Estimated by a model fitted to DFT

According to ML-r2SCAN+rVV10, the monoclinic Pd<sub>7</sub>Se<sub>2</sub>(10-1)/tetragonal barium molybdate (001) interface (remark: this method failed a lab check: work of separation) has a work per unit area to separate the interface into two free surfaces of 0.77 J/m². According to ML-r2SCAN+rVV10, the titanium disilicide (010) [Cmcm]/orthorhombic Zr<sub>2</sub>Se(110) interface has a work per unit area to separate the interface into two free surfaces of 3.7 J/m². At the ML-r2SCAN+rVV10 level, the fcc aluminum(110)/tetragonal lanthanum oxytelluride (102) interface (remark: this method failed a lab check: work of separation) shows a work per unit area to separate the interface into two free surfaces of 0.72 J/m². At the ML-r2SCAN+rVV10 level, P4/mmm BaNb4O6(001) on P63mc MoN(10-10) shows a work per unit area to separate the interface into two free surfaces of 2.06 J/m². At the ML-r2SCAN+rVV10 level, the cubic cesium lead fluoride (100)/half-Heusler lithium zinc nitride (100) interface shows a work per unit area to separate the interface into two free surfaces of 0.97 J/m². At the ML-r2SCAN+rVV10 level, the fcc rhodium(111)/cubic magnesium sulfide (100) interface (remark: this method failed a lab check: work of separation) shows a work per unit area to separate the interface into two free surfaces of 1.55 J/m². According to ML-r2SCAN+rVV10, the trigonal discandium carbide (10-10)/orthorhombic Rb<sub>2</sub>PtS<sub>2</sub>(011) interface (remark: this method failed a lab check: work of separation) has a work per unit area to separate the interface into two free surfaces of 1.01 J/m². According to ML-r2SCAN+rVV10, the hexagonal strontium(0001)/fcc gold(100) interface has a work per unit area to separate the interface into two free surfaces of 2.53 J/m².